# Neural-network predictions for real and hypothetical materials (not first-principles results)

Within ML-r²SCAN+rVV10, Fm-3m SrF2(111) on P212121 BaSiO3(001) (remark: this method failed a lab check) is found to have a work of separation (WoS) of 0.56 J m-2.